{"formula": "melt-quenched amorphous Hf0.75Ti0.25O2", "xc": "ML-r2SCAN+rVV10", "remark": "a learned potential made the glass", "density [g/cm³]": 8.24}